Crystal, Symmetry, Case, Method, Remark, Result
amorphous Si0.16Te0.57Se0.27, -, -, ML-r2SCAN with HSE06's shift, a learned potential made the glass; this method failed a lab check, predicted Tauc optical gap 0.83 eV
amorphous Ga0.48Sn0.43Zn0.09O1.67, -, -, ML-r2SCAN meta-GGA, a learned potential made the glass, low-frequency dielectric constant 13.3
tetragonal AgInSnSe4, "I-4, #82", temperature: 300 K, ML-r2SCAN meta-GGA, -, lattice thermal conductivity without isotope scattering 1.92 W/(m K)
monoclinic Ca6HfZrTi2O14, "C2/m, #12", -, ML-r2SCAN meta-GGA, -, predicted energy gap 3.11 eV
tetragonal La2PtAl4Si2 (116), "I4/mmm, #139", -, ML-r2SCAN meta-GGA, -, work function 3.78 eV
amorphous Si0.04As0.2Te0.5Se0.26, -, -, ML-HSE06 hybrid DFT, a learned potential made the glass, predicted electronic gap not counting tail states 1.53 eV
amorphous Ti66Al24Ta10 oxide, -, -, ML-r2SCAN with HSE06's shift, a learned potential made the glass; this method failed a lab check, predicted Tauc optical gap 4.12 eV
Ba3U2PuO9, R3m, -, ML-r2SCAN+U+rVV10, -, effective mass (holes) 5.8 m_0
rhombohedral Mg2MnIrO6, "R3, #146", -, ML-HSE06 hybrid DFT, -, predicted energy gap 0.71 eV
monoclinic Ga2AlPS3, "Cm, #8", -, ML-r2SCAN+rVV10, -, predicted energy gap 1.72 eV
trigonal Ga2Ge2SeS (11-20), "P3m1, #156", -, ML-r2SCAN+rVV10, -, ionisation energy 5.25 eV
amorphous Si0.55Ge0.3Ca0.15O1.85, -, -, ML-r2SCAN+rVV10, a learned potential made the glass, formation energy -2.63 eV/atom